Estimates, from a fitted model

compound | ML-estimated volume modulus [GPa]
ClF5 = 8
RhClO (#59) = 39
ScAs3O9 = 50
HfSiW = 210
ZnH2SeO5 = 50
Ca₂HfSiO₆ = 170
SnS0.84Se0.16 = 36
Li0.8Cs0.2Cl = 23
TiC₀.₆₈₂₅Dy₀.₂₂₇₅ (#225) = 160
Te₂Ag₃C (#214) = 38
Ba₂Y₂Ti₃O₁₁ = 130
AlSiW = 190
HoGaAu2 = 110
CoEu₂H₆ = 49
Ti₃Si₀.₃Ge₀.₇C₂ = 180
B₂Ir (#59) = 310
HgSb₂S₄ = 25
YbZnBRh2O7 = 180
CeAsS₄ = 40
ScClO = 43
Rb₂Zn(CO₃)₂ = 40
Sr₂SiTiO₆ = 180
CeV2 = 74
Sn2TeO6 = 120
Cr2Ga2C = 130
Y2Te3 (Fddd) = 37
CsGaSiO₄ = 47
K₀.₈Na₀.₂H = 16
TiFe₂Si₂ = 190
K₄Na₂TiGe₄O₁₃ = 57
SiP₂O₅ = 18
Mn₃Sb₂O₈ = 150